## P42/nmc ZrO2(001) on P63mc CdSe(10-10)
ML-r²SCAN+rVV10 results
remark: this method failed a lab check
ideal work of separation (W_sep): 0.5 J/m2

## monoclinic MoO2(10-1)/Tm(10-10), fit 3
ML-r²SCAN+rVV10 results
remark: this method failed a lab check
ideal work of separation (W_sep): 4.1 J/m2

## PbI2(0001) [4H polytype]/Ge(111)
ML-r²SCAN+rVV10 results
remark: this method failed a lab check
ideal work of separation (W_sep): 0.3 J/m2

## ScSi(001)/MgF2(110)
ML-r²SCAN+rVV10 results
remark: this method failed a lab check
ideal work of separation (W_sep): 0.7 J/m2

## Fd-3m MgAl2O4(111) on R-3c Ga2O3(01-12)
ML-r²SCAN+rVV10 results
remark: this method failed a lab check
ideal work of separation (W_sep): 2.4 J/m2

## P63/mmc Ta4AlC3(0001) on Fm-3m NbN(100)
ML-r²SCAN+rVV10 results
remark: this method failed a lab check
ideal work of separation (W_sep): 3.3 J/m2

## KCl(110)/Cu3VS4(110)
ML-r²SCAN+rVV10 results
remark: this method failed a lab check
ideal work of separation (W_sep): 0.6 J/m2

## RbDyO2(0001)/Ca3WO6(001)
ML-r²SCAN+rVV10 results
remark: this method failed a lab check
ideal work of separation (W_sep): 0.3 J/m2